{"formula": "F-43m GaSb(100) on Amm2 BaTiO3(100), fit 3", "xc": "ML-r2SCAN+rVV10", "remark": "this method failed a lab check", "work of separation [J/m²]": 0.9}
{"formula": "Pnma CaTiO3(010) on F-43m BAs(111)B, fit 2", "xc": "ML-r2SCAN+rVV10", "remark": "this method failed a lab check", "work of separation [J/m²]": 1.6}